Values estimated by a neural network.

ScAl3C3 in P63/mmc, Zr on Sc's site
functional: ML-HSE06 hybrid DFT
remark: further charges may be stable
charge-state transition level (0/1+) referenced to the VBM: 0.71 eV

hafnium oxysulfide (HfOS) in P213, cubic, substitutional F impurity at the S site (FS)
functional: ML-DD-RSH-CAM
remark: further charges may be stable
charge-state transition level (0/1+) referenced to the VBM: 4.30 eV

Sr12Ge4S7 in P-1, triclinic, Ge self-interstitial (Ge_i)
functional: ML-DD-RSH-CAM
remark: further charges may be stable
charge-state transition level (0/1+) referenced to the VBM: 0.54 eV

divanadium pentoxide (V2O5) in Cmcm, orthorhombic, substitutional H impurity at the O site (H_O)
functional: ML-r²SCAN+rVV10 with HSE06 band edges
remark: further charges may be stable
charge-state transition level (0/1+) referenced to the VBM: 2.68 eV

monoclinic Sr₆Y₂Al₄O₁₅ in C2, #5, Mn substitutional on Y
functional: ML-HSE06 hybrid DFT
remark: further charges may be stable
charge-state transition level (0/1+) referenced to the VBM: 1.32 eV

lanthanum silver telluride (LaAgTe2) in P3m1, trigonal, Te self-interstitial (Te_i)
functional: ML-HSE06 hybrid DFT
remark: further charges may be stable
charge-state transition level (0/1+) referenced to the VBM: 0.33 eV

Sr4(CN2)N2 in Pnma, C on N's site
functional: ML-DD-RSH-CAM
remark: further charges may be stable
charge-state transition level (0/1+) referenced to the VBM: 1.09 eV

titanium nickel gallium antimonide (Ti2Ni2GaSb) in I-42d, tetragonal, substitutional Te impurity at the Sb site (TeSb)
functional: ML-HSE06 hybrid DFT
remark: further charges may be stable
charge-state transition level (0/1+) referenced to the VBM: 0.67 eV

zinc vanadium oxide (Zn4V2O9) in P21, monoclinic, substitutional Al impurity at the Zn site (Al_Zn)
functional: ML-HSE06 hybrid DFT
remark: further charges may be stable
charge-state transition level (0/1+) referenced to the VBM: 2.83 eV

Sr2TeF2 in I4/mmm, tetragonal, substitutional Br impurity at the Te site (BrTe)
functional: ML-HSE06 hybrid DFT
remark: further charges may be stable
charge-state transition level (0/1+) referenced to the VBM: 2.96 eV

barium silver antimonide (BaAgSb) in P63/mmc, hexagonal, substitutional Se impurity at the Sb site (SeSb)
functional: ML-r²SCAN+rVV10 with HSE06 band edges
remark: further charges may be stable
charge-state transition level (0/1+) referenced to the VBM: 0.51 eV

magnesium zinc oxide (Mg31ZnO32) in P4/mmm, tetragonal, Zn self-interstitial (Zn_i)
functional: ML-DD-RSH-CAM
remark: further charges may be stable
charge-state transition level (0/1+) referenced to the VBM: 6.43 eV

gold tin phosphide (Au3SnP7) in P21/m, monoclinic, substitutional Se impurity at the P site (SeP)
functional: ML-r²SCAN with HSE06 band edges
remark: further charges may be stable
charge-state transition level (0/1+) referenced to the VBM: 0.46 eV

GeSe2O6 in Pa-3, cubic, interstitial H (H_i)
functional: ML-r²SCAN with HSE06 band edges
remark: further charges may be stable
charge-state transition level (0/1+) referenced to the VBM: 3.37 eV

ZnAs2 in P43212, S on As's site
functional: ML-r²SCAN with HSE06 band edges
remark: further charges may be stable
charge-state transition level (0/1+) referenced to the VBM: 1.17 eV

potassium cadmium gallium sulfide (KCdGaS3) in Cm, monoclinic, substitutional Ge impurity at the Ga site (GeGa)
functional: ML-r²SCAN with HSE06 band edges
remark: further charges may be stable
charge-state transition level (0/1+) referenced to the VBM: 1.96 eV

boron monophosphide (BP) in F-43m, cubic, interstitial H (H_i)
functional: ML-r²SCAN with HSE06 band edges
remark: further charges may be stable
charge-state transition level (0/1+) referenced to the VBM: 1.15 eV

Ga6AlTaSi3O19 in P21212, orthorhombic, interstitial H (H_i)
functional: ML-HSE06 hybrid DFT
remark: further charges may be stable
charge-state transition level (0/1+) referenced to the VBM: 4.69 eV

CuAg2PO4 in Cc, monoclinic, vacancy on the O sublattice (VO)
functional: ML-DD-RSH-CAM
remark: further charges may be stable
charge-state transition level (0/1+) referenced to the VBM: 0.97 eV

CaCN2 in R-3m, Te on N's site
functional: ML-r²SCAN with HSE06 band edges
remark: further charges may be stable
charge-state transition level (0/1+) referenced to the VBM: 2.63 eV

indium monophosphide (InP) in P63mc, hexagonal, vacancy on the P sublattice (VP)
functional: ML-HSE06 hybrid DFT
remark: further charges may be stable
charge-state transition level (0/1+) referenced to the VBM: 1.01 eV

orthorhombic scandium tungstate, substitutional Mn impurity at the Sc site (MnSc)
functional: ML-HSE06 hybrid DFT
remark: further charges may be stable
charge-state transition level (0/1+) referenced to the VBM: 1.40 eV

aluminum orthotantalate (AlTaO4) in C2/m, monoclinic, Ta on the Al site (TaAl)
functional: ML-DD-RSH-CAM
remark: further charges may be stable
charge-state transition level (0/1+) referenced to the VBM: 5.85 eV

Cd4SeS3 in R3m, Sm on Cd's site
functional: ML-r²SCAN+rVV10 with HSE06 band edges
remark: further charges may be stable; 4f levels left out
charge-state transition level (0/1+) referenced to the VBM: 1.68 eV